Crystal; Symmetry; Case; Method; Result
HfSeS; P63mc; -; ML-r²SCAN+rVV10; vt 1.90 km/s
TiTc6Ge6; Amm2; neutral Ge vacancy, Ge-rich; ML-r²SCAN; energy of formation with atoms fixed at their unrelaxed positions 2.64 eV
Te3Ir2Au; Pnma; -; ML-r²SCAN; stiffness coefficient c66 36.4 GPa
Mo8Zn3ZrSr9; I4/mmm; -; ML-r²SCAN; ħω_p (max) 2.43 eV